Estimates, from a fitted model

Each compound, then its ML-estimated volume per atom V₀ [Å³]
Na₂MnNO₃ = 12.7
Sr2TiOF6 (Cc) = 14.0
K₃Y₆ClO₂F₂₂ = 14.1
Nd₄AlPS₉ = 22
CrPS = 15.8
Cd₂TeH₆C₄Cl₄ = 16.9
KCr(SeO4)2 = 14.4
Na5V2H13C4O16 = 10.0
titanium mercury antimonide Ti₃Hg₀.₃Sb₀.₇ = 18.0
Nb₅SiB₂ = 14.1
Cu₂Hg₂Te₀.₃S₀.₇F₆ = 15.0
Al₂TeSe₂ = 28
Ti₁.₀₂S₁.₉Se₀.₁ = 19.3
Ag2KNbS4 = 25
hafnium manganese rhodium silicide Hf₃Mn₃Rh₇Si₅ = 14.6
CsYbMnS4 = 26
Tl₈CIr₄ = 21
gadolinium silver telluride GdAgTe₂ (No. 4) = 29
Cl2I3P = 37
erbium copper antimonide ErCuSb₂ = 22
Sr₃Sm₂Ge₄O₁₄ = 14.4
CoCSF₃ = 15.0
TmLu3S6 = 23
MnPd(PSe₃)₂ = 23
Ba2NaMoF6 = 16.3
zinc nickel arsenide Zn₂Ni₃As (No. 227) = 12.8
Ag₃TeClO₃ = 17.4
PbH₈N₂Cl₆ = 15.4
TbTi₀.₇N₀.₃Ge = 18.9
Fe3PH6SrSO14 = 9.8
potassium sodium aluminum chloride K₂NaAlCl₆ = 25
DyFe6Si6 = 12.7